{"compound": "AlFe2Pt2", "space_group": "P-3m1", "system": "(11-20) surface", "method": "ML-RPBE", "ΔE_C (RPBE) [eV]": 2.55}
{"compound": "Mg13Cd3B6Pd12Pt2", "space_group": "Cm, #8", "method": "ML-r2SCAN", "formation enthalpy [eV per atom]": -0.51}
{"compound": "ZnIn7W12O48", "space_group": "P1, #1", "method": "ML-r2SCAN", "modulus of rigidity (G) [GPa]": 23.7}
{"compound": "Ge3Ir2S3", "space_group": "R-3", "system": "C on S's site", "method": "ML-HSE06", "remark": "further charges may be stable", "(0/-1) CTL above the VBM [eV]": 0.12}
{"compound": "amorphous Sb41Se59", "method": "ML-r2SCAN", "remark": "a learned potential made the glass", "static relative permittivity ε_r": 28.4}
{"compound": "V3P", "space_group": "I-4, #82", "method": "ML-r2SCAN", "remark": "without LO-TO splitting", "ω_max(Γ) [cm-1]": 446}
{"compound": "Co5Ir2(100)", "space_group": "C2/m, #12", "method": "ML-r2SCAN", "work function Φ [eV]": 4.56}
{"compound": "IrSc on amorphous Al2O3 with 4.5 O/nm² between them", "method": "ML-r2SCAN", "remark": "a learned potential made the glass", "unrelaxed work of separation [J m⁻²]": 3.54}
{"compound": "Tl4CdBi4(100)", "space_group": "P1, #1", "method": "ML-r2SCAN", "r²SCAN adsorption energy of S [eV]": -0.31}
{"compound": "ErRh3Be", "space_group": "Pm-3m", "system": "(111) surface", "method": "ML-r2SCAN", "surface energy γ [J m⁻²]": 2.04}
{"compound": "NaAsO3NH3", "space_group": "P6_3, #173", "method": "ML-r2SCAN", "modulus of rigidity (G) [GPa]": 22.2}
{"compound": "NaAg7Ga8O16", "space_group": "C2/m, #12", "method": "ML-r2SCAN+U, with HSE06's ε∞", "static ε_r": 10.2}
{"compound": "Fr2KYF6", "space_group": "Fm-3m", "method": "ML-r2SCAN", "electron effective mass m* [m_0]": 0.44}
{"compound": "K2Zn2Ga7P9", "space_group": "Imm2", "method": "ML-GW (G0W0@r2SCAN)", "estimated band gap [eV]": 1.80}
{"compound": "NaNb3O8 (sodium triniobate)", "space_group": "Ibam, #72", "system": "(011) face", "method": "ML-RPBE", "ΔE_H (RPBE) [eV]": 0.25}
{"compound": "Li3Mg2PaSe6", "space_group": "C2/m, #12", "system": "neutral vacancy on the Se sublattice (VSe), Se-rich regime", "method": "ML-r2SCAN", "defect formation energy [eV]": 3.74}